Surrogate-model predictions

| Formula | Theory | Remark | W_sep [J/m^2] |
|---|---|---|---|
| TaB2(0001) grown on TiS2(0001) | surrogate r²SCAN+rVV10 | this method failed a lab check: work of separation | 2.88 |
| V3Sb(110) grown on NbC(100) | surrogate r²SCAN+rVV10 | - | 4.12 |
| NiB(111) grown on SbI3(10-11) | surrogate r²SCAN+rVV10 | this method failed a lab check: work of separation | 0.58 |
| CoAl(100) grown on Pb2ZrTiO6(110) [perovskite (100)] | surrogate r²SCAN+rVV10 | this method failed a lab check: work of separation | 3.81 |
| Fm-3m Au(111) on I4/mcm Zr2Ni(110) | surrogate r²SCAN+rVV10 | - | 3.76 |
| TiAl3(112) grown on Pd4S(110) | surrogate r²SCAN+rVV10 | - | 3.97 |
| AuSn(0001) grown on Nb3Ge(100) | surrogate r²SCAN+rVV10 | - | 3.36 |
| HfH2(101) grown on CoPt(100) | surrogate r²SCAN+rVV10 | - | 3.75 |
| V5Si3(101) grown on Nb3S4(10-10) | surrogate r²SCAN+rVV10 | - | 2.58 |
| Pbcn V2C(010) on P-6m2 TaN(11-20) | surrogate r²SCAN+rVV10 | - | 5.22 |
| NiTe2(0001) grown on Pd3P2S8(0001) | surrogate r²SCAN+rVV10 | this method failed a lab check: work of separation | 0.17 |
| Pa-3 PdAs2(100) on Fm-3m LiI(100) | surrogate r²SCAN+rVV10 | this method failed a lab check: work of separation | 0.45 |
| NdPt2(100) grown on Ti5Si3(0001) | surrogate r²SCAN+rVV10 | - | 3.94 |
| I41/amd YSi2(001) on P63/mmc MnAs(10-10) | surrogate r²SCAN+rVV10 | - | 1.56 |
| Pnma SrRuO3(100) on P63/mmc Nb2AlC(0001) | surrogate r²SCAN+rVV10 | - | 3.77 |
| Gd2BiO2(103) grown on CoGe(001) | surrogate r²SCAN+rVV10 | - | 1.89 |
| CuAu3(100) grown on cubic GaN(100) | surrogate r²SCAN+rVV10 | this method failed a lab check: work of separation | 3.11 |
| AgMg(110) coating on Nb2C(01−12) (anti-CdI2 type) | surrogate r²SCAN+rVV10 | this method has passed no lab check, and failed one on pairs that react | 2.24 |
| Pnma SrRuO3(010) on P4/mmm CoPt(100) | surrogate r²SCAN+rVV10 | - | 3.6 |
| Ce(111) coating on C-terminated Ti3AlC(111) (antiperovskite type) | surrogate r²SCAN+rVV10 | this method has passed no lab check, and failed one on pairs that react | 3.49 |
| TiTc(100) grown on Sc2O2S(0001) | surrogate r²SCAN+rVV10 | this method failed a lab check: work of separation | 1.9 |
| YPo(100) grown on Cu(100) | surrogate r²SCAN+rVV10 | - | 1.62 |
| TiB2(10-12) grown on AgGaTe2(110) | surrogate r²SCAN+rVV10 | this method failed a lab check: work of separation | 1.96 |
| Pd(111) grown on ZnAs(100) | surrogate r²SCAN+rVV10 | this method failed a lab check: work of separation | 2.54 |
| LaMg3(100) grown on HoTe(100) | surrogate r²SCAN+rVV10 | - | 1.21 |
| TbMg(100) grown on Li3Sb(100) | surrogate r²SCAN+rVV10 | this method failed a lab check: work of separation | 1.33 |
| P4/mmm CoPt(101) on P63/mmc MoTe2(0001) | surrogate r²SCAN+rVV10 | this method failed a lab check: work of separation | 1.16 |
| CoSi(111) grown on Ti2C(111) | surrogate r²SCAN+rVV10 | - | 5.23 |
| YNiSb(110) grown on MgF2(110) | surrogate r²SCAN+rVV10 | - | 1.19 |
| Pt3Si(11-1) grown on Pd2Si(11-21) | surrogate r²SCAN+rVV10 | - | 3.17 |
| CuAlS2(101) grown on SiGe(110) | surrogate r²SCAN+rVV10 | - | 1.2 |
| PtSi(100) grown on LiPb(11-20) | surrogate r²SCAN+rVV10 | - | 1.67 |